1. Ba3SbP (P63/mmc), Sb on P's site, in the growth that favours it most: ML-r2SCAN+rVV10 with HSE06 band edges (remark: further charges may be stable) E$_{form}$ (E$_F$ at midgap) 0.61 eV
2. Sr$_2$Co$_3$Cu$_5$O$_9$ (P1, triclinic): ML-r2SCAN+U and HSE06 ε(0) 12.2
3. BaAgSb (0001) (P6$_3$/mmc)/CaMg$_2$N$_2$ (0001) (P-3m1) junction: ML-r2SCAN+rVV10 with HSE06 band edges ΔE$_v$ (film relative to the substrate) 1.80 eV
4. HgBe$_3$O$_4$ (Pmn2$_1$, orthorhombic), $\mathrm{Pd_{Be}}$ defect: ML-r2SCAN with HSE06 band edges (remark: further charges may be stable) (0/−) thermodynamic transition level above the valence band edge 2.61 eV
5. C$_6$H$_{10}$N$_2$O$_4$(001) (Ibam, orthorhombic): ML-DFT (r2SCAN) ionisation energy 5.76 eV
6. a-Al$_{24.4}$Ta$_{15}$O$_{34}$N$_{26.7}$: ML-r2SCAN+rVV10 (remark: a learned potential made the glass) mass density (ρ) 6.06 g cm⁻³
7. KAuC(131) (Cmcm, orthorhombic): ML-DFT (r2SCAN) γ$_{surf}$ 0.35 J m⁻²
8. amorphous SiO2/HfO2 with an oxide layer of 75% Tm and 25% Nb: ML-DFT (r2SCAN) (remark: a learned potential made the glass; this method failed a lab check; the HfO2 is largely crystalline) V$_{th}$ shift -0.137 V